Machine-learning estimates, not calculations

ML-r2SCAN+rVV10 gives ZrNi3(0001) [P63/mmc]/molybdenum diphosphide (111) [Cmc21] a work of separation W_sep of 3.4 J/m².